a-SiO2/a-HfO2 interface with P–Ti oxide interlayer (cation ratio 75:25) | ML-r2SCAN meta-GGA (remark: a learned potential made the glass; this method failed a lab check; the HfO2 is largely crystalline) | threshold shift: -0.42 V
amorphous SiO2/HfO2 with an oxide layer of 75% W and 25% Lu | ML-r2SCAN meta-GGA (remark: a learned potential made the glass; this method failed a lab check; the HfO2 is largely crystalline) | threshold shift: -0.12 V
amorphous SiO2/HfO2 with an oxide layer of 50% Al and 50% Zr | ML-r2SCAN meta-GGA (remark: a learned potential made the glass; this method failed a lab check; the HfO2 is largely crystalline) | threshold shift: 0.04 V
amorphous SiO2/HfO2 with an oxide layer of 75% Ga and 25% V | ML-r2SCAN meta-GGA (remark: a learned potential made the glass; this method failed a lab check; the HfO2 is largely crystalline) | threshold shift: 0.08 V
amorphous SiO2/HfO2 with an oxide layer of 50% Sr and 50% Te | ML-r2SCAN meta-GGA (remark: a learned potential made the glass; this method failed a lab check; the HfO2 is largely crystalline) | threshold shift: -0.91 V
amorphous SiO2/HfO2 with an oxide layer of 75% Ag and 25% Ta | ML-r2SCAN meta-GGA (remark: a learned potential made the glass; this method failed a lab check; the HfO2 is largely crystalline) | threshold shift: -0.86 V
a-SiO2/VO_x/a-HfO2 (3.6×10¹⁴ V atoms/cm² in the interlayer) | ML-r2SCAN meta-GGA (remark: a learned potential made the glass; this method failed a lab check; the HfO2 is largely crystalline) | threshold shift: -0.23 V
a-SiO2/a-HfO2 interface with Ge–Ti oxide interlayer (cation ratio 75:25) | ML-r2SCAN meta-GGA (remark: a learned potential made the glass; this method failed a lab check; the HfO2 is largely crystalline) | threshold shift: -0.07 V